Machine-learning estimates, not calculations

compound; space group; case; theory; remark; result
hafnon (HfSiO4); -; N_O substitution paired with interstitial Ni; estimated HSE06; shallow levels aren't counted; (+1/0) level measured from the valence band maximum 3.25 eV
α-SnO; P4/nmm; Mo in place of one Sn atom beside a F atom occupying an O site; estimated HSE06; shallow levels aren't counted; transition level above valence band (+3/+2) 0.08 eV
α-quartz SiO2; -; nearest-neighbour configuration of As occupying one Si site and a single B atom replacing Si; surrogate HSE06; shallow levels aren't counted; transition level above valence band (0/-2) 5.4 eV
rutile GeO2; P42/mnm; complex of an interstitial C atom and the F_O substitutional defect at nearest-neighbour separation; surrogate HSE06; shallow levels aren't counted; thermodynamic +1/-1 level above the valence band 3.58 eV
beta-Si3N4; -; first-neighbour pair formed by the Te_N substitutional defect and a vacancy left by a missing N atom; ML-predicted HSE06; shallow levels aren't counted; location of ε(0/-1) above the valence band edge 4.38 eV
4H-SiC; P63mc; 1NN complex of Sc occupying one Si site with substitutional O on the C site; ML-HSE06; shallow levels aren't counted; transition level above valence band (+1/0) 2.52 eV
tetragonal SrTiO3; I4/mcm; In_Sr-Mo_Ti complex; ML-predicted HSE06; shallow levels aren't counted; thermodynamic +3/+2 level above the valence band 2.68 eV
sinoite (Si2N2O); -; O on Si's site next to Se on N's site; ML-HSE06; shallow levels aren't counted; +2/+1 ionization level above the VBM 0.5 eV
monoclinic ZrO2; -; Ca_Zr-Cd_Zr complex; ML-predicted HSE06; shallow levels aren't counted; -1/-2 ionization level above the VBM 1.24 eV
wurtzite ZnO; P63mc; Si on the Zn sublattice paired with Ta substituting for Zn at nearest-neighbour distance; estimated HSE06; shallow levels aren't counted; energy of the +4/+3 transition above the valence band top 1.46 eV
bixbyite In2O3; -; Cu_In-F_i complex; estimated HSE06; shallow levels aren't counted; ε(0/-1) − E_V 1.09 eV
InGaZnO4; P2/m; complex of the W-on-In substitution and Be at an interstitial site at nearest-neighbour separation, an ordered alloy; ML-estimated HSE06; shallow levels aren't counted; E(+5/+4) − E_VBM 1.64 eV
α-Al2O3; -; Li substituting for Al next to Re on the Al site; estimated HSE06; shallow levels aren't counted; transition level for +1/0 relative to the VBM 1.85 eV
bixbyite Y2O3; -; 1NN complex of interstitial N with Zn substituting for Y; estimated HSE06; shallow levels aren't counted; thermodynamic charge transition level (+2/+1) from the valence band 1.18 eV
silicon; -; extra, interstitial oxygen atom beside palladium on the silicon site; ML-HSE06; shallow levels aren't counted; ε(0/-1) referenced to the valence band edge 0.94 eV
monoclinic HfO2; -; Li_Hf-Li_i pair; surrogate HSE06; shallow levels aren't counted; (+1/0) level measured from the valence band maximum 0.76 eV
2H-WS2; P63/mmc; Ag on W's site next to Ti on W's site; estimated HSE06; shallow levels aren't counted; -2/-3 level relative to the VBM 1.31 eV
BN; F-43m; substitutional Re on the B sublattice next to an extra, interstitial Ni atom; surrogate HSE06; shallow levels aren't counted; ε(-1/-2) − E_V 5.39 eV
anatase TiO2; -; sulfur at an oxygen site next to a Li_i interstitial; estimated HSE06; shallow levels aren't counted; transition level above valence band (+3/+1) 2.11 eV
bulk 2H-MoS2; -; nearest-neighbor pair of a F interstitial and a Ga atom occupying a S site; surrogate HSE06; shallow levels aren't counted; ε(0/-1) above the valence band maximum 0.81 eV
β-Ga2O3; C2/m; nearest-neighbor pair of a K interstitial and Li at a Ga site; surrogate HSE06; shallow levels aren't counted; transition level above valence band (+2/+1) 0.61 eV
wurtzite AlN; -; titanium replacing an aluminum atom paired with a Li_i interstitial; ML-estimated HSE06; shallow levels aren't counted; transition level above valence band (+1/0) 4.06 eV
zinc-blende BAs; -; F on As's site next to Se on As's site; ML-HSE06; shallow levels aren't counted; transition level above valence band (+2/+1) 0.19 eV
Hf0.5Zr0.5O2 in hafnia's polar orthorhombic form, with Hf and Zr in alternate (001) planes; -; first-neighbour pair formed by a single Ti atom replacing Hf and the Ge-on-Zr substitution; ML-HSE06; shallow levels aren't counted; transition level for 0/-1 relative to the VBM 3.77 eV